Estimates, from a fitted model

compound | ML-estimated formation enthalpy [eV/atom]
Cr$_{0.6}$Mn$_{2.4}$N$_{1.95}$ = -0.52
LiBi$_6$ (P2$_1$/m) = -0.11
YbCo = -0.17
Sr$_2$MoPbO$_6$ = -2.4
Na6Ni3Cl4O20 = -0.9
GdHSe = -1.6
SiAu$_3$ = -0.03
Sr$_4$Zr$_3$O$_{10}$ = -3.6
AlPrCo$_2$ = -0.32
Gd2Al3Bi3O12 = -2.7
K$_5$Cr$_3$O$_{10}$ = -2.1
CoAl$_6$ = -0.24
Bi$_2$Cr$_4$CoO$_{16}$ = -1.6
BeAl$_2$H$_8$ (I4$_1$cd) = -0.03
Pd$_3$Se$_4$ = -0.31
CuRh2 = 0.04